Machine-learning estimates, not calculations

ML-predicted r2SCAN+rVV10 predicts that the ScPt(111) (Pm-3m)/PbO(100) (Pbcm) interface (remark: this method failed a lab check: work of separation) has a work of separation of 1.01 J/m².